Estimated by a model fitted to DFT

the cubic Rh(100)/rhombohedral NiS(02-21) interface was studied in surrogate r2SCAN+rVV10, where its work of separation equals 3.2 J/m^2.